monoclinic Zr₄Ti₃Co₂ [C2/m] / ML-r2SCAN meta-GGA / A^U: 0.43
rhombohedral Y₂Rh₃Zn [R3̄m] / ML-r2SCAN meta-GGA / resistivity–mean free path product (ρλ): 14.0 ×10⁻¹⁶ Ω m²
monoclinic MgPd₃Pt₂ [C2/m] / ML-r2SCAN meta-GGA / absorptive part ε2 of the interband dielectric function averaged from 800 to 2500 nm: 61.0
orthorhombic YGdO₃ [Pnma] / ML-r2SCAN + SOC / spin splitting ΔCB: 0.0 meV